Values estimated by a neural network for possibly hypothetical materials (not calculations).

## Cd2MnO4 [Cmmm]
ML-r2SCAN+U results
elastic stiffness constant C13: 84 GPa

## KNaLiNp3Se6 [R-3]
ML-r2SCAN+rVV10 and r2SCAN results
elastic stiffness constant C13: 27 GPa

## Ca3LaFe2Ag9 [P-3m1]
ML-r2SCAN+U results
elastic stiffness constant C13: 45 GPa

## CaF2Mg9 [P-6m2]
ML-r2SCAN results
elastic stiffness constant C13: 24 GPa

## BiW2Se4Te2 [R3m]
ML-r2SCAN+rVV10 results
elastic stiffness constant C13: 11 GPa

## SnHfGa2 [P63/m]
ML-r2SCAN results
elastic stiffness constant C13: 62 GPa

## HfCu4Sn2 [P42/mnm]
ML-r2SCAN results
elastic stiffness constant C13: 95 GPa

## InMnZn2 [P4/mmm]
ML-r2SCAN results
elastic stiffness constant C13: 58 GPa

## NaSc2AgF8 [P21/m]
ML-r2SCAN results
elastic stiffness constant C13: 39 GPa

## NbAlAu2 [P4/mmm]
ML-r2SCAN results
elastic stiffness constant C13: 144 GPa

## DyBe9Al6SnF43 [C2/m]
ML-r2SCAN results
elastic stiffness constant C13: 38 GPa

## CsRbPtN2 [P21/c]
ML-r2SCAN results
elastic stiffness constant C13: 15 GPa

## SrLa7Sn12As4Pt16 [P-4m2]
ML-r2SCAN results
elastic stiffness constant C13: 100 GPa

## Ba2Zn2Sb3 [C2/m]
ML-r2SCAN+rVV10 results
elastic stiffness constant C13: 23 GPa

## BiGaO2 [Pna21]
ML-r2SCAN+rVV10 results
elastic stiffness constant C13: 42 GPa

## SrLaAlTiO6 [P21]
ML-r2SCAN+U results
elastic stiffness constant C13: 124 GPa